Predictions of a model fitted to DFT for known or invented materials

Calculations on SrMg14ZnO16 (P4/mmm) with ML-DFT (r2SCAN) yield a mh* along c of 2.05 m0. With ML-DFT (r2SCAN), we obtain for SbP3O9 (C2221) a mh* along c of 3.8 m0. Calculations on CsTiTeS (P1) with ML-r2SCAN+rVV10 yield a mh* along c of 6.7 m0. With ML-r2SCAN+rVV10, we obtain for C5H4 (Pm) a mh* along c of 2.63 m0. With ML-r2SCAN+rVV10, we obtain for AgLaGeSe3 (Pnma) a mh* along c of 1.41 m0. Calculations on Ca2CuGe2F5 (C2/c) with ML-DFT (r2SCAN) yield a mh* along c of 1.51 m0. Calculations on KV2SbO8 (Pnma) with ML-r2SCAN+U yield a mh* along c of 11.8 m0. Calculations on K2CeBiSe4 (P2/m) with ML-DFT (r2SCAN) yield a mh* along c of 31 m0. Calculations on ZrV(PO4)3 (R3c) with ML-DFT (r2SCAN) yield a mh* along c of 5.4 m0. Calculations on Li5Sc3Sn5Sb2Br30 (P312) with ML-r2SCAN+rVV10 yield a mh* along c of 1.56 m0. With ML-r2SCAN+rVV10, we obtain for RbBaSeBr (R-3m) a mh* along c of 11.1 m0. Calculations on V3O5F3 (Cc) with ML-r2SCAN+U yield a mh* along c of 4.7 m0. With ML-DFT (r2SCAN), we obtain for LiCa(SeO3)(OH) (Pmn2_1) a mh* along c of 4.8 m0. Calculations on Tl2ReCdTe4 (I-42m) with ML-r2SCAN+rVV10 yield a mh* along c of 1.42 m0. Calculations on Rb2Ga2Sn5AsO4F15 (P-1) with ML-DFT (r2SCAN) yield a mh* along c of 4.4 m0. Calculations on Ba3SeO6 (P4_2/nnm) with ML-DFT (r2SCAN) yield a mh* along c of 3.8 m0.